# ML estimates for known or invented materials (not calculations)

CoO₇V₃ [Ama2], at 300 K by ML-r2SCAN+U -> lattice thermal conductivity 5 W/(m K)
BaCa₃S₄ [Cmmm], at 300 K by ML-r²SCAN -> lattice thermal conductivity 5 W/(m K)
CdIrNi₉Se₁₃Tl₆ [P2₁], at 300 K by ML-r²SCAN -> lattice thermal conductivity 0.5 W/(m K)
STe [P1], at 300 K by ML-r2SCAN+rVV10 -> lattice thermal conductivity 1.3 W/(m K)
Mg₂N₃Ta [Cmc2₁], at 300 K by ML-r²SCAN -> lattice thermal conductivity 35 W/(m K)
B₂Hf₃O₁₀Sr [P2₁/m], at 300 K by ML-r²SCAN -> lattice thermal conductivity 4 W/(m K)
Mg₃O₄Pd [Pmn2₁], at 300 K by ML-r2SCAN+rVV10 -> lattice thermal conductivity 25 W/(m K)
LaTaN3 [Cm], at 300 K by ML-r²SCAN -> lattice thermal conductivity 7 W/(m K)
Ac₃In₄O₁₂Tm [C2/m], at 300 K by ML-r2SCAN+U -> lattice thermal conductivity 4 W/(m K)
KS₂Yb [R3̄m], at 300 K by ML-r²SCAN -> lattice thermal conductivity 6 W/(m K)
Ca3(AsO4)2 [P6222], at 300 K by ML-r²SCAN -> lattice thermal conductivity 1.5 W/(m K)
BaHfN₂ [P6₃/mmc], at 300 K by ML-r²SCAN -> lattice thermal conductivity 6 W/(m K)
O₃₈P₁₀Zn₁₃ [Amm2], at 300 K by ML-r²SCAN -> lattice thermal conductivity 1.6 W/(m K)
ClOPr [P4/nmm], at 300 K by ML-r²SCAN -> lattice thermal conductivity 6 W/(m K)
TlYbO2 [R-3m], at 300 K by ML-r²SCAN -> lattice thermal conductivity 4 W/(m K)
Hf₂PdS₆ [P1̄], at 300 K by ML-r2SCAN+rVV10 -> lattice thermal conductivity 7 W/(m K)
CaO₆SiTe [P6̄c2], at 300 K by ML-r²SCAN -> lattice thermal conductivity 15 W/(m K)
C₂H₈BrN [C2/m], at 300 K by ML-r²SCAN -> lattice thermal conductivity 1.6 W/(m K)
Hf₂O₇Sc₂ [Fd3̄m], at 300 K by ML-r²SCAN -> lattice thermal conductivity 1.8 W/(m K)
Mg₅SeTe₄ [Immm], at 300 K by ML-r2SCAN+rVV10 -> lattice thermal conductivity 2.9 W/(m K)
BaCdS₂ [R3m], at 300 K by ML-r2SCAN+rVV10 -> lattice thermal conductivity 1.9 W/(m K)
AlSbO4 [I-4], at 300 K by ML-r²SCAN -> lattice thermal conductivity 5 W/(m K)
CsF₅Pd₂ [Imma], at 300 K by ML-r²SCAN -> lattice thermal conductivity 1.1 W/(m K)
KS₂Sb [R3̄m], at 300 K by ML-r²SCAN -> lattice thermal conductivity 1.5 W/(m K)